Surrogate-model predictions for known or invented materials (not first-principles results):

formula  space group  functional  plasma frequency [eV]
trigonal Zr$_2$Au$_7$Zn$_{12}$  P$\bar{3}$, trigonal  ML-r²SCAN  3.89
Y3Pd2Zn7  Pm  ML-r²SCAN  3.64
trigonal Nb$_3$V$_3$Ga$_{10}$B$_3$C$_3$  P3m1, trigonal  ML-r²SCAN  3.43
orthorhombic In$_2$B$_3$TePd$_{10}$  Cmcm, orthorhombic  ML-r²SCAN  3.50